Sb2Te2S in R-3m / ML-r2SCAN+rVV10 / phonon free energy F<sub>ph</sub>(1000 K) -518 meV atom⁻¹
AlLiGeS<sub>4</sub> in P1 / ML-DFT (r2SCAN) / phonon free energy F<sub>ph</sub>(1000 K) -294 meV atom⁻¹
GaFeAg<sub>2</sub>Se<sub>4</sub> in I-4 / ML-r2SCAN+rVV10 / phonon free energy F<sub>ph</sub>(1000 K) -476 meV atom⁻¹
GdRu2Ge2 in I4/mmm / ML-DFT (r2SCAN) / phonon free energy F<sub>ph</sub>(1000 K) -391 meV atom⁻¹